- AlTi3Ta2C3 (space group P4/mmm): ML-DFT (r2SCAN) bulk modulus 206 GPa
- DyGaGe2 (space group P21/m): ML-DFT (r2SCAN) bulk modulus 78 GPa
- Zr3NbBN3 (space group Cmcm): ML-DFT (r2SCAN) bulk modulus 257 GPa
- VO(CrO4) (space group P21/c): ML-r²SCAN+rVV10 bulk modulus 50.3 GPa
- Hf15RuGe16 (space group Cm): ML-DFT (r2SCAN) bulk modulus 134 GPa
- Ba2BiCoO5 (space group I4/mmm): ML-r²SCAN+U bulk modulus 93 GPa
- NaHf3N4 (space group Cmmm): ML-DFT (r2SCAN) bulk modulus 218 GPa
- TlPZr2Se6 (space group R-3): ML-DFT (r2SCAN) bulk modulus 20.6 GPa
- Ti8CuRhO17 (space group Immm): ML-r²SCAN+U bulk modulus 205 GPa
- RhCu7Al6 (space group Amm2): ML-DFT (r2SCAN) bulk modulus 148 GPa
- Mn12CrV4O18 (space group P2/m): ML-r²SCAN+U bulk modulus 156 GPa
- C16H20FeN14Se2 (space group P-1): ML-r²SCAN+rVV10 bulk modulus 15.6 GPa
- SnSbAs (space group Imm2): ML-DFT (PBEsol) bulk modulus 55 GPa
- KSr2AsO (space group Pnma): ML-r²SCAN+rVV10 bulk modulus 40.9 GPa
- Zn6Ni2B8O9 (space group R-3m): ML-DFT (LDA) bulk modulus 167 GPa
- Er2Nb6ZnAgRh2 (space group P4/mmm): ML-r²SCAN+rVV10 bulk modulus 141 GPa